ML-DFT (r2SCAN) predicts that SrLaGe$_{4}$N$_{7}$ (space group P6$_{3}$mc, hexagonal) has a hole effective mass m$_{p}$* of 2.41 mₑ.
ML-DFT (r2SCAN) predicts that amorphous Ge–As–Te–Se (29 at.% Ge, 6 at.% As, 56 at.% Te and 9 at.% Se) (remark: a learned potential made the glass) has a dielectric constant κ (static) of 23.0.
ML-DD-RSH-CAM predicts that a native chlorine interstitial (Cl$_{\mathrm{i}}$) in LiCl·H$_{2}$O (space group Cmcm, orthorhombic) (remark: further charges may be stable) has a charge-state transition level (+1/0) referenced to the VBM of 3.64 eV.
ML-DFT (r2SCAN) gives a NbPd$_{3}$ contact to InGaAs$_{2}$(110) a γ$_{int}$ of 0.48 J m⁻².
ML-r2SCAN with HSE06's shift gives amorphous hafnium silicon oxynitride (Hf$_{0.68}$Si$_{0.32}$O$_{1.854}$N$_{0.098}$) (remark: a learned potential made the glass; this method failed a lab check) an estimated Tauc bandgap E$_{g}$ of 5.09 eV.
ML-r2SCAN with HSE06 band edges predicts that a ScRu contact to Si(110), with Zn segregation (remark: this method failed a lab check) has an n-type Schottky barrier of 0.41 eV.
ML-DFT (r2SCAN) gives the (111) surface of TiAgSn$_{2}$ (space group I-43m, cubic) a surface energy γ of 0.84 J m⁻².
ML-r2SCAN+rVV10 predicts that C7H7BrO2 (space group P21) has a ΔE$_{f}$ of -0.23 eV atom⁻¹.
ML-DFT (r2SCAN) predicts that BP$_{4}$O$_{7}$N$_{3}$ (space group Cc, monoclinic) has an isotopically pure average lattice thermal conductivity at room temperature (r2SCAN, BTE) of 10.2 W/m·K.
ML-DFT (r2SCAN) predicts that VWRhPt (space group Pmmm, orthorhombic) has a bulk modulus B$_{0}$ of 286 GPa.
ML-r2SCAN+U gives the (11-20) surface of CdRa$_{2}$H$_{6}$ (space group P-31m, trigonal) a surface energy γ of 0.37 J m⁻².
ML-r2SCAN+rVV10 gives C$_{10}$H$_{18}$FeN$_{6}$Se$_{2}$ (space group P-1, triclinic) an estimated energy band gap of 1.85 eV.